# Surrogate-model predictions for possibly hypothetical materials (not first-principles results)

We ran ML-DFT (r2SCAN) on triclinic YMnNi in P-1 and found that its ħω_p,min is 1.71 eV.